Crystal	Method	Interfacial energy per unit area (γ_int) [J/m2]
ZrOs on AlGaSb2(001)	ML-DFT-r2SCAN	0.63